# Estimates from a network trained on simulations for materials that may not exist (not simulated directly)

compound & functional & n-type barrier height [eV] \\
\hline
Ni(001) on a MgTiO$_3$(0001) (ilmenite structure) substrate & ML-r2SCAN+rVV10 with HSE06 band edges & 1.66 \\
NiAl(110) on a Sc$_2$Si$_2$O$_7$(111) (thortveitite structure) substrate & ML-r2SCAN+rVV10 with HSE06 band edges & 2.01 \\
Ni(001) on a ZnTiO$_3$(10$\bar{1}$4) (ilmenite structure) substrate & ML-r2SCAN+rVV10 with HSE06 band edges & 1.45 \\
Ru(0001) on a SiC(10$\bar{1}$0) (4H structure) substrate & ML-r2SCAN+rVV10 with HSE06 band edges & 1.75 \\